Crystal & Space group & Theory & Interband part of Im ε(ω) at a photon energy of 1.5 eV \\
\hline
FeRu$_7$ & Fmmm, #69 & ML-r²SCAN & 64 \\
CaCu2Ag4 & I4/mmm & ML-r²SCAN & 16 \\
Au$_2$Pd$_4$Tc$_3$ & C2/m, #12 & ML-r²SCAN & 46 \\
BaCu$_6$Ga$_4$ & P-6m2, #187 & ML-r²SCAN & 24 \\
Rh$_3$TiZr$_2$ & Immm, #71 & ML-r²SCAN & 27 \\
Cu$_3$S$_4$Sb & P-43m, #215 & ML-r²SCAN & 5.3 \\
PrRh2Si2C & I4/mmm & ML-r²SCAN & 14 \\
Au$_2$Hf$_2$Mg$_6$Sc$_8$Zr$_3$ & C2/m, #12 & ML-r²SCAN & 26 \\
Au$_2$Ga$_{16}$Rh$_8$Sc$_2$Zn$_5$ & I4/mmm, #139 & ML-r²SCAN & 23 \\
Hf$_2$NiV & P4/mmm, #123 & ML-r²SCAN & 27 \\
Al$_5$BiSc$_6$ & Cmmm, #65 & ML-r²SCAN & 33 \\
BaIn$_2$Si$_2$ & C2/m, #12 & ML-r²SCAN & 20 \\